Approximate values from a learned model for possibly hypothetical materials (not first-principles results).

Task: estimate the ML-r²SCAN result for LiNSn (#129).
Answer: bulk modulus B 47 GPa